Surrogate-model predictions

When P-3m1 Sc2C(0001) on Pm-3m YPt3(111) is calculated with surrogate r2SCAN+rVV10, the ideal work of separation is 3.72 J/m2.
We ran surrogate r2SCAN+rVV10 on a cubic YbIn(100)/cubic Mo(100) stack and found that its ideal work of separation is 3.42 J/m2.
When Pm-3m LiTl(100) on Fm-3m PrH2(111) is calculated with surrogate r2SCAN+rVV10, the ideal work of separation is 1.16 J/m2.
We ran surrogate r2SCAN+rVV10 on Pm-3m Ti3InN(100) on Pnma GaO2H(100) (remark: this method failed a lab check: work of separation) and found that its ideal work of separation is 1.53 J/m2.
When an orthorhombic V$_6$Si$_5$(011)/orthorhombic V$_2$MoO$_8$(010) stack is calculated with surrogate r2SCAN+rVV10 (remark: this method failed a lab check: work of separation), the ideal work of separation is 2.68 J/m2.
When a cubic VRh$_3$(100)/hexagonal TaB$_2$(0001) stack is calculated with surrogate r2SCAN+rVV10, the ideal work of separation is 6.06 J/m2.
When a hexagonal TaSi$_2$(10-11)/tetragonal Ga$_2$Te$_5$(100) stack is calculated with surrogate r2SCAN+rVV10 (remark: this method failed a lab check: work of separation), the ideal work of separation is 1.4 J/m2.
We ran surrogate r2SCAN+rVV10 on a hexagonal Ru(0001)/tetragonal Zr$_2$Ni(110) stack and found that its ideal work of separation is 5.08 J/m2.
When a cubic Pt(111)/rhombohedral Ni$_3$S$_2$(10-11) stack is calculated with surrogate r2SCAN+rVV10, the ideal work of separation is 2.43 J/m2.
We ran surrogate r2SCAN+rVV10 on Pnma NiGe(011) on P-3m1 ZrTe2(0001) and found that its ideal work of separation is 0.55 J/m2.
When an InSe(0001) (P6$_3$/mmc)/orthorhombic Cs$_2$P$_3$(001) stack is calculated with surrogate r2SCAN+rVV10, the ideal work of separation is 0.22 J/m2.
We ran surrogate r2SCAN+rVV10 on Pm-3m YPd3(110) on Pnma LaYO3(110) (remark: this method failed a lab check: work of separation) and found that its ideal work of separation is 1.6 J/m2.